Properties predicted by machine learning for possibly hypothetical materials (not first-principles results)

When In3Mn on amorphous SiO2 is calculated with ML-r2SCAN (remark: a learned potential made the glass; this method failed a lab check), the Φm,eff is 4.06 eV.

When largely disordered NiSr on amorphous HfSiO4 with 2 O/nm² between them is calculated with ML-r2SCAN (remark: a learned potential made the glass; this method failed a lab check), the Φm,eff is 3.65 eV.

We ran ML-r2SCAN on amorphous Al2O3 covered by crystalline ZrOs (remark: a learned potential made the glass; this method failed a lab check) and found that its Φm,eff is 3.80 eV.

When amorphous HfO2 covered by BeSb is calculated with ML-r2SCAN (remark: a learned potential made the glass; this method failed a lab check), the Φm,eff is 3.66 eV.

We ran ML-r2SCAN on amorphous HfO2 covered by NbV, with 7 interfacial O atoms per nm² (remark: a learned potential made the glass; this method failed a lab check) and found that its Φm,eff is 4.05 eV.

We ran ML-r2SCAN on amorphous ZrO2 covered by AgHf (remark: a learned potential made the glass; this method failed a lab check) and found that its Φm,eff is 3.72 eV.

When crystalline Nb3TiC4 on amorphous Al2O3 is calculated with ML-r2SCAN (remark: a learned potential made the glass; this method failed a lab check), the Φm,eff is 4.13 eV.

When Co3Ag on amorphous HfO2 with 4.5 O/nm² between them is calculated with ML-r2SCAN (remark: a learned potential made the glass; this method failed a lab check), the Φm,eff is 4.92 eV.

We ran ML-r2SCAN on amorphous HfSiO4 covered by Ag3Sn (remark: a learned potential made the glass; this method failed a lab check) and found that its Φm,eff is 4.33 eV.

We ran ML-r2SCAN on amorphous ZrO2 covered by crystalline W3Pt (remark: a learned potential made the glass; this method failed a lab check) and found that its Φm,eff is 4.16 eV.

When amorphous HfO2 covered by crystalline Ir3Ru is calculated with ML-r2SCAN (remark: a learned potential made the glass; this method failed a lab check), the Φm,eff is 4.95 eV.

When amorphous Al2O3 covered by Pt3Mg is calculated with ML-r2SCAN (remark: a learned potential made the glass; this method failed a lab check), the Φm,eff is 4.50 eV.

We ran ML-r2SCAN on MgY on amorphous ZrO2 (remark: a learned potential made the glass; this method failed a lab check) and found that its Φm,eff is 3.54 eV.

We ran ML-r2SCAN on amorphous HfO2 covered by CdPb, with 7 interfacial O atoms per nm² (remark: a learned potential made the glass; this method failed a lab check) and found that its Φm,eff is 4.89 eV.

When amorphous HfO2 covered by CdRu is calculated with ML-r2SCAN (remark: a learned potential made the glass; this method failed a lab check), the Φm,eff is 3.80 eV.

When amorphous HfO2 covered by Y3Zr, with 2 interfacial O atoms per nm² is calculated with ML-r2SCAN (remark: a learned potential made the glass; this method failed a lab check), the Φm,eff is 3.33 eV.

We ran ML-r2SCAN on amorphous Al2O3 covered by crystalline MoTa, with 7 interfacial O atoms per nm² (remark: a learned potential made the glass; this method failed a lab check) and found that its Φm,eff is 4.62 eV.

When amorphous Al2O3 covered by HfTl is calculated with ML-r2SCAN (remark: a learned potential made the glass; this method failed a lab check), the Φm,eff is 3.90 eV.

We ran ML-r2SCAN on amorphous SiO2 covered by Y3Al (remark: a learned potential made the glass; this method failed a lab check) and found that its Φm,eff is 3.25 eV.

We ran ML-r2SCAN on AlMo on amorphous Al2O3 (remark: a learned potential made the glass; this method failed a lab check) and found that its Φm,eff is 3.76 eV.

We ran ML-r2SCAN on La3Cr on amorphous SiO2 (remark: a learned potential made the glass; this method failed a lab check) and found that its Φm,eff is 3.12 eV.

When amorphous ZrO2 covered by Nb3Sb, with 2 interfacial O atoms per nm² is calculated with ML-r2SCAN (remark: a learned potential made the glass; this method failed a lab check), the Φm,eff is 4.00 eV.

When amorphous HfO2 covered by MoSb is calculated with ML-r2SCAN (remark: a learned potential made the glass; this method failed a lab check), the Φm,eff is 4.47 eV.

We ran ML-r2SCAN on MnIr on amorphous ZrO2 (remark: a learned potential made the glass; this method failed a lab check) and found that its Φm,eff is 4.55 eV.